Estimates from a network trained on simulations for materials that may not exist (not calculations):

At the ML model of a dielectric-dependent hybrid with spin–orbit coupling level, β-Al0.5In0.5GaO3/β-Al1.5Ga0.5O3 on β-AlIn0.25Ga0.75O3(−201) (remark: this method failed a lab check) shows a conduction-band offset (second layer minus the first layer) of 1.13 eV.
According to an ML model of a dielectric-dependent hybrid with spin–orbit coupling, the KSb<sub>0.25</sub>Nb<sub>0.75</sub>O<sub>3</sub>/CaSnO<sub>3</sub> heterojunction, (001) orientation, at the in-plane lattice constant of SrTiO<sub>3</sub> (remark: this method failed a lab check) has a conduction-band offset (second layer minus the first layer) of 1.46 eV.